# A fitted model's guesses for known or invented materials (not simulated directly)

With ML-r2SCAN, we obtain for Bi4 O12 Zr3 (112) (P-1, triclinic) an ionization potential of 5.82 eV.